Estimated by a model fitted to DFT

formula & method & remark & work of separation [J/m²] \\
\hline
face-centered cubic Al(100) grown on tetragonal Cu2HgGeS4(103) & ML-predicted r2SCAN+rVV10 & this method failed a lab check: work of separation & 1.15 \\
cubic FeCo(110) grown on tetragonal TiGa3(001) & ML-predicted r2SCAN+rVV10 & - & 4.13 \\
P213 CoSi(100) on P6222 CrSi2(10-10) & ML-predicted r2SCAN+rVV10 & this method failed a lab check: work of separation & 3.41 \\
cubic ZrRh3(110) grown on tetragonal CuInSe2(110) & ML-predicted r2SCAN+rVV10 & this method failed a lab check: work of separation & 2.57 \\
tetragonal Pd4Se(100) grown on trigonal AgScSe2(10-12) & ML-predicted r2SCAN+rVV10 & this method failed a lab check: work of separation & 1.8 \\
D019 Ti3Al(0001) grown on cubic ScAl3(100) & ML-predicted r2SCAN+rVV10 & - & 3.5 \\
NiAl(110) on Mo2N(100) (anti-anatase structure) & ML-predicted r2SCAN+rVV10 & this method has passed no lab check, and failed one on pairs that react & 2.99 \\
La(111)/Ta-ended tungsten carbide-type TaN(10−12) interface & ML-predicted r2SCAN+rVV10 & this method has passed no lab check, and failed one on pairs that react & 2.69 \\
cubic CaTe(100) grown on tetragonal LaOCl(001) & ML-predicted r2SCAN+rVV10 & - & 0.26 \\
α-Co2Si(100) grown on cubic AlAs(100) & ML-predicted r2SCAN+rVV10 & this method failed a lab check: work of separation & 3.21 \\
Pm-3m HfIr3(111) on R-3m AgScO2(0001) & ML-predicted r2SCAN+rVV10 & this method failed a lab check: work of separation & 2.1 \\
orthorhombic OsP2(101) grown on hexagonal LaSeF(10-10) & ML-predicted r2SCAN+rVV10 & - & 0.64 \\